Estimates for ideal, clean interfaces

trigonal MgBr2(0001) with a rhombohedral InF3(0001) overlayer by ML-r2SCAN+rVV10 → work of separation 0.22 J/m²
C15 YNi2(100) with a cubic Ta3Al2C(100) overlayer by ML-r2SCAN+rVV10 → work of separation 4.15 J/m²
cubic Si(100) with a cubic NiAl(110) overlayer by ML-r2SCAN+rVV10 (remark: this method failed a lab check: work of separation) → work of separation 2.61 J/m²
tetragonal Mn2Au(110) with a cubic BaMoO3(100) overlayer by ML-r2SCAN+rVV10 → work of separation 1.96 J/m²
rock-salt ThSe(100) with a hexagonal MnBi(10-10) overlayer by ML-r2SCAN+rVV10 → work of separation 1.13 J/m²
cubic VN(100) with a cubic LaSn3(111) overlayer by ML-r2SCAN+rVV10 → work of separation 1.11 J/m²
Ba(110)/LiGaO2(100) (β-NaFeO2 type) stack by ML-r2SCAN+rVV10 (remark: this method failed a lab check: a work of adhesion's change between two substrates) → work of separation 2.27 J/m²
rhombohedral Sb2TeSe2(0001) with a hexagonal InN(0001)A overlayer by ML-r2SCAN+rVV10 → work of separation 0.77 J/m²
rhombohedral IrF3(0001) with a fcc Cu(100) overlayer by ML-r2SCAN+rVV10 (remark: this method failed a lab check: work of separation) → work of separation 2.29 J/m²
grossite CaAl4O7(110) with a hexagonal LaGa2(0001) overlayer by ML-r2SCAN+rVV10 (remark: this method failed a lab check: work of separation) → work of separation 1.91 J/m²
R-3m As(0001) on Fm-3m LaMg3(100) by ML-r2SCAN+rVV10 → work of separation 1.55 J/m²
Ru(0001)/SrHfO3(001) (orthorhombic perovskite type) stack by ML-r2SCAN+rVV10 (remark: this method failed a lab check: a work of adhesion's change between two substrates) → work of separation 1.61 J/m²
pyrite-type PtAs2(110) with a bcc V(110) overlayer by ML-r2SCAN+rVV10 (remark: this method failed a lab check: work of separation) → work of separation 3.99 J/m²
tetragonal BAsO4(100) with a tetragonal Ta4N5(001) overlayer by ML-r2SCAN+rVV10 (remark: this method failed a lab check: work of separation) → work of separation 1.13 J/m²
I-4 Ni3P(110) on P63/mmc VP(10-10) by ML-r2SCAN+rVV10 → work of separation 2.51 J/m²
cubic CoAl(110) with an orthorhombic CrB(111) overlayer by ML-r2SCAN+rVV10 → work of separation 4 J/m²
P-6m2 LiPd(10-10) on R-3m Ba3Nb2O8(01-12) by ML-r2SCAN+rVV10 (remark: this method failed a lab check: work of separation) → work of separation 0.88 J/m²
hexagonal WN(10-10) with an antiperovskite Ti3AlN(110) overlayer by ML-r2SCAN+rVV10 → work of separation 4.26 J/m²
rhombohedral Ba2NF(10-14) with a hexagonal SrP(10-10) overlayer by ML-r2SCAN+rVV10 → work of separation 1.04 J/m²
hexagonal NbAu2(10-11) with a body-centered tetragonal In(101) overlayer by ML-r2SCAN+rVV10 → work of separation 2.2 J/m²
orthorhombic Ge2ON2(100) with a cubic TiN(100) overlayer by ML-r2SCAN+rVV10 (remark: this method failed a lab check: work of separation) → work of separation 2.5 J/m²
cubic Ir(100) with a tetragonal Ba2Nb5O9(001) overlayer by ML-r2SCAN+rVV10 → work of separation 2.67 J/m²
orthorhombic AuSn4(110) with a NiAs-type RhTe(10-10) overlayer by ML-r2SCAN+rVV10 → work of separation 1.01 J/m²
kagome CoSn(10-10) with an orthorhombic Pd2B(101) overlayer by ML-r2SCAN+rVV10 → work of separation 2.88 J/m²